Calculated results with some random noise added

When C on As's site next to C on As's site in zinc-blende AlAs [F-43m] is calculated with approximate HSE06 (remark: at or just beyond a band edge in HSE06), the (−1/−2) double acceptor level above the valence band is -0.29 eV.
We ran approximate HSE06 on a pair made of a substitutional Si impurity at the Ga site and a substitutional S impurity at the O site in β-Ga₂O₃ [C2/m] and found that its pair binding energy (positive = bound) for S(O)⁰ + Si(Ga)⁺¹ → (S(O)-Si(Ga))⁺¹ is -0.28 eV.
We ran approximate HSE06 on F on O's site next to Mg on Al's site in α-Al2O3 [R-3c] and found that its pair binding energy (positive = bound) for Fermi energy at mid-gap is 0.89 eV.
We ran approximate HSE06 on a pair made of a substitutional N impurity at the O site and a substitutional La impurity at the Zr site in ordered Hf₀.₅Zr₀.₅O₂ [Pc] (modeled as an ordered alloy) and found that its pair binding energy (positive = bound) for La(Zr)⁻¹ + N(O)⁺² → (La(Zr)-N(O))⁺¹ is 1.01 eV.